compound, space group, theory, result
Ca₂MgPd₄Si₃, Cmmm, ML-r2SCAN, atomization energy per atom 4.38 eV per atom
AlInP₄Ru₂O₁₆, R3̄m, ML-r2SCAN, vib. free energy (1000 K) -143 meV per atom